Machine-learning estimates (not simulated directly)

At the ML-r2SCAN level, a (001) slab of Y₂RhSi₃ [Fmmm, #69] shows a work function φ of 2.46 eV. According to ML-r2SCAN, Pb3Pt on amorphous HfO2 (remark: a learned potential made the glass) has an unrelaxed work of separation of 0.25 J/m². At the ML-r2SCAN level, Sc₅AgIn₆ [I4/mmm, #139] shows an elastic shear modulus of 39.3 GPa. At the ML-r2SCAN level, the crystalline WAlN₂/a-HfO₂ interface, interfacial oxygen 2 nm⁻² (remark: a learned potential made the glass) shows an unrelaxed work of separation of 3.72 J/m². According to ML-r2SCAN, ScIn₂Ga [Cmcm, #63] has a bulk modulus of 68 GPa. According to ML-r2SCAN, HfMnP [Pnma, #62] has a bulk modulus of 169 GPa. At the ML-r2SCAN level, amorphous SiO₂/HfO₂ with a mixed-oxide dipole layer (75% Yb, 25% C) (remark: a learned potential made the glass; this method failed a lab check; the HfO2 is largely crystalline) shows a gate threshold voltage shift of -0.264 V. According to ML-r2SCAN+rVV10, La₃P₂Se [Immm, #71] has a bulk modulus of 78 GPa. According to ML-r2SCAN+rVV10, amorphous Si60H32N8 at 2.156 g/cm³ (remark: a learned potential made the glass) has a formation energy per atom of 0.05 eV/atom. According to ML-HSE06, the Sᵢ defect in AgBiS₂ [R3̄m, #166] (remark: further charges may be stable) has a (0/1+) charge transition level above the VBM of 0.27 eV. According to ML-r2SCAN, Dy₄MgAl₃B₁₆ [Pmm2, #25] has a resistivity ρ at 300 K of 11.3 uOhm cm. According to ML-r2SCAN, a (011̄8) slab of Co₂GaB₄O [R3̄m, #166] has a work function φ of 4.91 eV. At the ML-r2SCAN level, LaAg(CO3)2 [C2/c] shows a static dielectric constant ε_0 of 9.5. According to ML-r2SCAN, a (210) slab of Ga₄SiC₄ [Pnma, #62] has a surface energy σ of 1.45 J/m². At the ML-HSE06 + SOC level, a Zn₀.₄₃₇₅Mg₀.₅₆₂₅Se/MgTe heterostructure, strained to GaAs (001) (remark: this method failed a lab check) shows a ΔE_v (Zn₀.₄₃₇₅Mg₀.₅₆₂₅Se relative to MgTe) of -1.06 eV. At the ML-r2SCAN level, Sc₄Ni₁₅Ru [P4/mmm, #123] shows an intraband plasma frequency of 2.90 eV. At the ML-r2SCAN level, EuGaNi₂Pt₂ [P6̄m2, #187] shows an elastic shear modulus of 54 GPa. At the ML-r2SCAN level, the indium–strontium anti-site defect pair in Sr₂In₂S₅ [Ima2, #46] (charge: 0) shows an energy required to interchange two atoms on nearby lattice sites of 1.56 eV. According to ML-rev-vdW-DF2, Tl₃(O₂)F [R3̄m, #166] has a predicted VBM–CBM gap of 0.55 eV. At the ML-r2SCAN with HSE06 band edges level, N on O's site in Mg3ZnO4 [Pmmm] (in the growth that favours it most) (remark: further charges may be stable) shows a defect formation energy at mid-gap of 2.51 eV. At the ML-r2SCAN+U level, Ba2SAu2N8(NH) [P-1] shows a bulk modulus of 28.9 GPa. According to ML-r2SCAN+rVV10, the (010) surface of BaO3 [Aea2] has a surface energy σ of 0.58 J/m². According to ML-r2SCAN+U, Cu2SiO4 [P42/mcm] has a bulk modulus of 112 GPa. According to ML-r2SCAN+rVV10, K₃Na₂GaSnI₆F₄ [P2/m, #10] has a hole effective mass of 1.35 m_0.